Surrogate-model predictions

Formula & Symmetry & System & Method & Migration energy [eV] \\
\hline
BAs & F-43m & migration of interstitial Mo, zinc-blende, charge +2 & estimated HSE06 & 2.58 \\